According to ML-r²SCAN+rVV10, Ca5LaGeSb2N3 (space group P-3m1, trigonal) has a heat of formation of -1.2 eV atom⁻¹.
According to ML-r2SCAN, Fr2RbLuF6 (space group Fm-3m, cubic) has a heat of formation of -3.6 eV atom⁻¹.
At the ML-r²SCAN+rVV10 level, a (110)-oriented Be3In2Si2Ge3As10 surface (space group Pna21, orthorhombic) shows a specific surface energy of 0.9 J/m².
According to ML-r2SCAN, a-SiO2/(Ba,Lu)Ox/a-HfO2 (Ba:Lu = 50:50 in the interlayer) (remark: a learned potential made the glass; this method failed a lab check; the HfO2 is largely crystalline) has a shift in threshold voltage of -0.87 V.